Surrogate-model predictions

the Ar(111)/In2Ge2O7(010) interface was studied in estimated r²SCAN+rVV10, where its work of separation equals 0.17 J m-2.
Within estimated r²SCAN+rVV10, the Cu3Au(110)/RbLuO2(10-14) interface (remark: this method failed a lab check: work of separation) is found to have a work of separation of 1.13 J m-2.
Within estimated r²SCAN+rVV10, the LaPb3(100)/RuAl(100) interface is found to have a work of separation of 3.56 J m-2.
Within estimated r²SCAN+rVV10, the ZrNi3(10-10)/Sr2Nb5O9(001) interface is found to have a work of separation of 2.19 J m-2.
Within estimated r²SCAN+rVV10, the HfIr3(100)/Pt(111) interface is found to have a work of separation of 5.59 J m-2.
Within estimated r²SCAN+rVV10, the Ti5Te4(100)/LaS(100) interface is found to have a work of separation of 0.51 J m-2.
Within estimated r²SCAN+rVV10, the ThP(100)/BeTe(100) interface (remark: this method failed a lab check: work of separation) is found to have a work of separation of 1.49 J m-2.
Within estimated r²SCAN+rVV10, Fd-3m Si(110) on P-3m1 MgBr2(0001) is found to have a work of separation of 0.18 J m-2.
the BeSe(110)/cubic ZnS(100) interface was studied in estimated r²SCAN+rVV10, where its work of separation equals 0.94 J m-2.
Pm-3m YbIn(110) on P6/mmm SrPd5(0001) was studied in estimated r²SCAN+rVV10, where its work of separation equals 3.56 J m-2.
Within estimated r²SCAN+rVV10, the NiS(02-21)/Co2FeGa(100) interface is found to have a work of separation of 2.77 J m-2.
Within estimated r²SCAN+rVV10, rock salt-structured KBr(001) with a CuPd(110) overlayer (remark: this method failed a lab check: a work of adhesion's change between two substrates) is found to have a work of separation of 0.58 J m-2.
the monoclinic BiVO4(010)/ScN(100) interface was studied in estimated r²SCAN+rVV10, where its work of separation equals 1.08 J m-2.
Within estimated r²SCAN+rVV10, SrO-terminated cubic perovskite-structured SrTiO3(001) with a Sr(111) overlayer (remark: this method failed a lab check: a work of adhesion's change between two substrates) is found to have a work of separation of 0.74 J m-2.
the TiTc(100)/PdSb2(111) interface was studied in estimated r²SCAN+rVV10, where its work of separation equals 3.28 J m-2.
Within estimated r²SCAN+rVV10, the Co2MnSi(111)/TaAs(103) interface is found to have a work of separation of 3.36 J m-2.
Within estimated r²SCAN+rVV10, the In(001)/RbTmS2(0001) interface (remark: this method failed a lab check: work of separation) is found to have a work of separation of 0.25 J m-2.
Within estimated r²SCAN+rVV10, the BaNiO3(11-20)/Ag2O(100) interface is found to have a work of separation of 1.33 J m-2.
Within estimated r²SCAN+rVV10, the MgSe2(110)/Li2AgSb(110) interface is found to have a work of separation of 1.28 J m-2.
Within estimated r²SCAN+rVV10, the CuAu3(100)/Na(110) interface is found to have a work of separation of 1.68 J m-2.
Within estimated r²SCAN+rVV10, the ThGe(100)/TaN(10-11) (P-6m2) interface is found to have a work of separation of 2.87 J m-2.
Within estimated r²SCAN+rVV10, the Co2FeGa(111)/CdF2(111) interface (remark: this method failed a lab check: work of separation) is found to have a work of separation of 1.41 J m-2.
Within estimated r²SCAN+rVV10, the CuScO2(10-10)/Ga2AsP(100) [zincblende (110)] interface is found to have a work of separation of 0.53 J m-2.
Within estimated r²SCAN+rVV10, the Er(10-11)/GdVO4(100) interface (remark: this method failed a lab check: work of separation) is found to have a work of separation of 2.61 J m-2.